Compound  Symmetry  Case  Functional  Remark  Result
Hf0.42S0.33Se0.25 glass  -  -  ML-r2SCAN with HSE06's shift  a learned potential made the glass; this method failed a lab check  predicted Tauc gap energy ET 2.71 eV
FeMo2O4  Ima2, No. 46  (110) facet  ML-RPBE  -  RPBE adsorption energy of O -0.87 eV
AuCuHfS3  Cmcm, No. 63  temperature: 300  ML-r2SCAN meta-GGA  -  isotopically pure average lattice thermal conductivity at 300 K (r2SCAN, BTE) 1.93 W/m-K
Au3Cr11O18  P-1, No. 2  -  ML-r2SCAN+rVV10  -  CBM effective mass 4.4 m_0
amorphous Co80Ta11Fe9  -  -  ML-r2SCAN meta-GGA  a learned potential made the glass  mass density (ρ) 10.21 g/cm³
Au3Se2  C2/m, No. 12  -  ML-r2SCAN+D4  -  bulk elastic modulus 42.9 GPa
NpO6ScSr2  C2/m, No. 12  (11-2) facet  ML-r2SCAN meta-GGA  -  surface energy per unit area 1.06 J/m2
Ga5MgPd  P4/mmm, No. 123  -  ML-r2SCAN meta-GGA  -  predicted energy band gap 0.00 eV
Ag2CuS2Se2Si  C2, No. 5  -  ML-DD-r2SCANH with spin-orbit coupling  -  predicted energy band gap 0.68 eV
TiO2(100) (P42/mnm) with a hexagonal LaGa2(0001) overlayer  -  -  ML-r2SCAN+rVV10  this method failed a lab check  ideal work of separation 2.18 J/m2
β-AlGa0.5In0.5O3/β-Al0.5In0.25Ga1.25O3 heterojunction on a (010) β-Al0.25Ga1.75O3 substrate  -  -  an ML model of a dielectric-dependent hybrid + spin-orbit coupling  this method failed a lab check  CBM of β-Al0.5In0.25Ga1.25O3 relative to β-AlIn0.5Ga0.5O3 0.22 eV
HfN4Zr2  Pnma, No. 62  -  ML-HSE06 hybrid DFT  without LO-TO splitting  highest-frequency Γ mode without LO–TO splitting 760 cm-1